Estimates, from a fitted model

compound | ML-estimated formation enthalpy [eV atom⁻¹]
Lu4Mo2WO12: -3.01
Tl2Ag2PdSeS4: -0.23
FePt3F14: -1.63
Ag3AuO2: -0.16
AsO: -1.04
Sb3Pt8: -0.35
MnCu4: 0.01
MnCo3Al4: -0.47
B2I: -0.13
Tl2LiErCl6: -1.90
Ga5Cl8 (C2/m): -1.23
Si3Pd: -0.19
Eu2Sn: -0.77
F3Pt: -1.24
HgS0.06O0.94 (Pnma): -0.53
AlMo2O8Rb: -2.36